Values estimated by a neural network for real and hypothetical materials.

Task: estimate the ML-r2SCAN+rVV10 result for the V_La^× defect in Na4NdLa3Te8 (space group R-3m, rhombohedral) (La-rich growth conditions).
Answer: formation energy E_f 7.5 eV

Task: estimate the ML-r²SCAN result for a (010) slab of Lu3RhO6 (space group P21/c, monoclinic).
Answer: surface energy 1.8 J/m²

Task: estimate the ML-r²SCAN result for the Sc–Au antisite pair in Sc4Au3Al (space group R-3m, rhombohedral) (charge: 0).
Answer: formation energy of a close antisite pair 1.7 eV

Q: What does ML-r²SCAN give for Ba2BeCr2Sn3As4 (space group P-6m2, hexagonal)?
A: The shear modulus of elasticity is 31 GPa.